Q: What does ML-HSE06 hybrid DFT give for TlAgSnF6 (space group P312)?
A: The estimated band gap with spin-orbit coupling is 4.38 eV.

Q: What does ML-r2SCAN meta-GGA give for MnPt₅Co₆ (space group Cmmm)?
A: The estimated band gap with spin-orbit coupling is 0.00 eV.

Task: estimate the ML-r²SCAN+rVV10 result for N₁₆H₁₆Cl₂O₂Sn (space group Cc).
Answer: estimated band gap with spin-orbit coupling 4.14 eV

Task: estimate the ML-r2SCAN meta-GGA result for La₄Zn₂Bi (space group Cmcm).
Answer: estimated band gap with spin-orbit coupling 0.00 eV